Rough figures, taken from calculations and perturbed at random

According to approximate HSE06, sulfur on the nitrogen site next to an extra, interstitial hydrogen atom in wurtzite GaN (P63mc) has a reaction energy gain for S_N(+1) + H_i(+1) → S_N–H_i(+2) of -0.54 eV. According to approximate HSE06, an extra H atom between lattice sites with an extra H atom between lattice sites as its nearest neighbour in Si2N2O (Cmc21) has a E_B (neutral) of 4.35 eV.